Task: estimate the ML-r²SCAN+rVV10 result for P-3m1 HfTe2(0001) on P4/nmm WO3(001) (remark: this method failed a lab check).
Answer: ideal work of separation 0.26 J/m²